Estimates, from a fitted model

# ML-estimated elastic stiffness c_11 [GPa]; ML-estimated formation enthalpy [eV/atom]; ML-estimated incompressibility [GPa]
ZnVO2: 269 -2.1 174
KP(AgO2)2: 103 -1.7 69
Fe2NiLa: 116 -0.10 86
CeP$_{0.95}$Bi$_{0.05}$: 168 -1.7 88
AlKS$_{2}$: 54 -1.6 26.9
Ga$_{2}$CuO$_{4}$: 271 -1.9 181
Ti0.5Mn0.5: 170 -0.27 128
HoP$_{0.1}$Sb$_{0.9}$: 146 -1.3 68
B$_{2}$CGdPt$_{2}$: 303 -0.63 213
Zn$_{0.94}$Fe$_{0.06}$O: 198 -1.8 143
Dy$_{1.8}$Sm$_{0.2}$Ti$_{2}$O$_{7}$: 338 -3.6 200
SbF$_{5}$: 34.5 -2.3 14.2
TeSi$_{3}$: 113 -0.07 43.7
Ni$_{0.0243}$Mn$_{2.4057}$Fe$_{0.47}$Ca$_{0.12}$Al$_{1.98}$Si$_{3}$O$_{12}$: 306 -2.9 178
Al$_{0.8}$Co$_{6.32}$Fe$_{0.132}$W$_{0.748}$: 264 -0.09 202
Cs2Sc3CuCl13: 37.8 -2.2 18.7